compound & space group & functional & HSE06-D4 adsorption energy of CO [eV] \\
\hline
(013) Ru$_{2}$CuSn surface & Pma2 & an ML model of the study of adsorption in HSE06+D4 (starting from r2SCAN's structures) & -2.5 \\